Values estimated by a neural network for known or invented materials (not first-principles results).

Task: estimate the ML-r2SCAN meta-GGA result for a Pt2Ga3/AlGaAs2(110) stack.
Answer: interface energy 0.83 J/m²

Q: What does ML-r2SCAN+rVV10 with HSE06 band edges give for Pm-3m TmTl(110) on R-3c Ga2O3(01-12) (remark: this method failed a lab check; 4f levels left out)?
A: The electron barrier is 0.37 eV.

Task: estimate the ML-r2SCAN+rVV10 result for K2AgAlP2 in Ibam, orthorhombic.
Answer: estimated band gap 1.53 eV

Q: What does ML-r2SCAN+rVV10 give for 1L SnSe supported on Os(0001)?
A: The unrelaxed work of separation is 2.51 J/m².

Q: What does ML-r2SCAN meta-GGA give for Zr2Ni2GaSb in I-42d?
A: The estimated band gap is 0.66 eV.

Q: What does ML-r2SCAN+rVV10 give for R3m MoS2(0001) with an I4/mcm CsN3(100) overlayer (remark: this method failed a lab check)?
A: The work of separation is 0.25 J/m².

Task: estimate the ML-r2SCAN meta-GGA result for a neutral vacancy on the Li sublattice (V_Li) in Li4GdSbO6 in C2, monoclinic (lithium chemical potential at its upper limit).
Answer: formation energy 4.64 eV

Q: What does ML-r2SCAN meta-GGA give for a-SiO2/a-HfO2 (oxide layer: 75% Ti + 25% Al) (remark: a learned potential made the glass; this method failed a lab check; the HfO2 is largely crystalline)?
A: The threshold shift is 0.006 V.

Q: What does ML-HSE06, on the structure from PBE0 give for K3Sr2SbO6 in C2/m, monoclinic?
A: The electronic permittivity in HSE06 is 3.01.

Q: What does an ML model of a dielectric-dependent hybrid with spin–orbit coupling give for the β-Ga1.25Al0.75O3/β-Al0.75In0.5Ga0.75O3 interface, (001) orientation, at the in-plane lattice constant of β-Ga2O3 (remark: this method failed a lab check)?
A: The hole barrier from the first layer into the second is -0.18 eV.

Task: estimate the ML-r2SCAN meta-GGA result for a (110)-oriented Tl6CdCl8 surface in Fm-3m, cubic.
Answer: ionization potential 6.10 eV

Task: estimate the ML-r2SCAN+rVV10 result for F-43m AlAs(110) with a Fm-3m Au(100) overlayer (remark: this method failed a lab check).
Answer: work of separation 1.41 J/m²

Q: What does ML-r2SCAN meta-GGA give for LaYAuGa in F-43m?
A: The plasma frequency is 3.38 eV.

Q: What does ML-r2SCAN with HSE06 band edges give for Ta on Sn's site in Ta2SiSnBi2O12 in P-31c (in the growth that favours it most) (remark: further charges may be stable)?
A: The formation energy with Fermi level in mid gap is -0.01 eV.

Q: What does ML-r2SCAN+rVV10 give for Ru(0001) bonded to Al-terminated Ti2AlN(0001) (remark: this method failed a lab check)?
A: The work of separation is 4.78 J/m².

Q: What does ML-HSE06 with spin–orbit coupling give for In0.75Al0.25As/In0.75Al0.25P on InP(001) (remark: this method failed a lab check)?
A: The hole barrier from the first layer into the second is 0.43 eV.

Q: What does ML-r2SCAN meta-GGA give for O solute in Pd at 450 K?
A: The free energy of segregation to grain boundaries is -0.60 eV.

Q: What does ML-r2SCAN+rVV10 give for C9H11InO2 in C2/m, monoclinic?
A: The estimated band gap is 3.50 eV.

Q: What does ML-r2SCAN+rVV10 with HSE06 band edges give for the Pnma Sb2S3(100)/Pm-3m BaSnO3(110) interface?
A: The valence offset (film less substrate) is 1.95 eV.

Q: What does ML-r2SCAN+rVV10 give for LiBaAlBi2 in P42, tetragonal?
A: The electron effective mass is 0.32 m_e.

Q: What does ML-r2SCAN+D4 give for the (201) surface of FeHf5Te3 in Pnma?
A: The surface energy is 0.81 J/m2.

Q: What does ML-r2SCAN meta-GGA give for Pd9Au2Zn in P4/mmm, tetragonal?
A: The plasma frequency is 5.29 eV.

Q: What does ML-r2SCAN+rVV10 give for CsPaI6 in C2/c, monoclinic (remark: without LO-TO splitting)?
A: The highest zone-center phonon is 169 cm-1.

Q: What does ML-r2SCAN meta-GGA give for Lu2Zn2O5 in R-3m, rhombohedral?
A: The bulk modulus is 145 GPa.

Q: What does ML-r2SCAN meta-GGA give for MnPt2Ir in I-4m2, tetragonal?
A: The estimated band gap is 0.00 eV.

Q: What does ML-r2SCAN+rVV10 give for Fm-3m ZrN(100) with a Fm-3m Pt(100) overlayer (remark: this method failed a lab check)?
A: The work of separation is 3.89 J/m².

Task: estimate the ML-r2SCAN+rVV10 with HSE06 band edges result for Cd(0001) bonded to LaAlO3(11−20).
Answer: electron barrier 1.25 eV

Task: estimate the ML-r2SCAN+rVV10 with HSE06 band edges result for a vacancy on the Ga sublattice (V_Ga) in In2GaSb3 in I-4m2, tetragonal (under the most favorable growth conditions for the defect) (remark: further charges may be stable).
Answer: formation energy with Fermi level in mid gap 1.76 eV

Task: estimate the ML-DFT (PBEsol) result for the (331) surface of Co3Al in Fm-3m.
Answer: work function 4.70 eV

Q: What does ML-r2SCAN meta-GGA give for a (121)-oriented Hf7Ti14Mn2CoO48 surface in P42/m, tetragonal?
A: The surface energy is 1.18 J/m2.

Task: estimate the ML-RPBE result for a (332)-oriented Nb5Ga2Ge surface in I4/mcm, tetragonal.
Answer: adsorption energy of H by RPBE -1.09 eV

Q: What does ML-r2SCAN+rVV10 with HSE06 band edges give for Cmcm LaRh(010) on a Fd-3m ZnGa2O4(100) substrate, coincidence cell 4 (remark: this method failed a lab check)?
A: The electron barrier is 0.46 eV.